{"formula": "F2 Mg1 O6 S2", "sg": "P-3", "xc": "ML-r2SCAN+rVV10 shifted to the HSE06 gap", "index of refraction n for 589 nm light": 1.50}
{"formula": "Al1 Be2 Cu1 Se4", "sg": "I-4", "xc": "ML-DD-r2SCANH with spin-orbit coupling", "difference between the lowest direct and fundamental band gaps (E_dir − Eg) in DD-r2SCANH [eV]": 0.004}
{"formula": "Mn1 O6 Pd2 Te1", "sg": "R3", "xc": "ML-HSE06 hybrid DFT", "electronic zero-frequency reflectivity R(0)": 0.232}
{"formula": "As3 Sb1 Ta2 Te6 V3", "sg": "Cm", "xc": "ML-r2SCAN meta-GGA", "centroid of the phonon DOS [cm^-1]": 150}
{"formula": "Mg4RhCu", "sg": "C2/m", "xc": "ML-r2SCAN meta-GGA", "volume-specific absorption cross-section σ_abs/V of a small sphere in H₂O (400–700 nm) [μm²/μm³]": 17.2}
{"formula": "RbRhSe2", "sg": "R-3m", "xc": "ML-HSE06 hybrid DFT", "refractive index": 2.98}
{"formula": "At1 Br2 K1", "sg": "R-3m", "xc": "ML-r2SCAN+rVV10", "spin-orbit-corrected formation energy per atom [eV atom⁻¹]": -1.03}
{"formula": "Ag2MoO4", "sg": "Pnnm", "xc": "ML-r2SCAN with spin–orbit coupling", "conduction-electron spin splitting [meV]": 0.0}
{"formula": "Mn2 Se8 Ti3", "sg": "C2/m", "xc": "ML-r2SCAN meta-GGA", "estimated smallest valence-to-conduction band separation at the same k-point [eV]": 0.34}
{"formula": "Ga5 Mg1 Pd2", "sg": "Immm", "xc": "ML-r2SCAN meta-GGA", "ε″ (interband, 5 eV)": 5.79}
{"formula": "As6 Ni15 O42 Sc4 Zr3", "sg": "P222", "xc": "ML-r2SCAN+U", "spacing between the uppermost valence band and the next one of like spin [eV]": 0.017}
{"formula": "Li15 Si4", "sg": "I-43d", "xc": "ML-r2SCAN meta-GGA", "ε″ (interband, 3 eV)": 8.8}